Mg3PtAu4 [I4/mmm, #139]; ML-r2SCAN; bulk over shear modulus 3.33